# Learned estimates of DFT results

With ML-RPBE, we obtain for the (1 0 0) facet of Ir5HfMg2B2 (P4/mbm) a carbon adsorption energy calculated with the RPBE functional of 1.73 eV. Calculations on Na(110) on Al2O3(01−12) (corundum structure) with ML-r2SCAN+rVV10 with HSE06 band edges yield an n-type SBH of 2.90 eV. Calculations on TiAgSe2 (P21/m) with ML-r2SCAN yield a B0 of 58 GPa. Calculations on NiSbAs (P213) with ML-PBEsol yield a B0 of 117 GPa. Calculations on PbMn (Fm-3m) with ML-r2SCAN yield a direction-averaged coefficient of linear thermal expansion (CLTE) at 300 K of 22.1 ppm/K. With ML-r2SCAN+rVV10, we obtain for the (0001) facet of HfNiO3 (P63/m) an ionization potential (IP) of 5.48 eV. With ML-r2SCAN+rVV10 with HSE06 band edges, we obtain for a tetragonal ZnSnP2 (110)/hexagonal ZnO (10-10) junction a VBO (ZnSnP2 − ZnO) of 1.69 eV. Calculations on amorphous Si–B–Sr–O–N (25.2 at.% Si, 10.2 at.% B, 5.3 at.% Sr, 36.2 at.% O and 23.1 at.% N) with ML-r2SCAN+rVV10 (remark: a learned potential made the glass) yield an elastic modulus (E) of 93 GPa.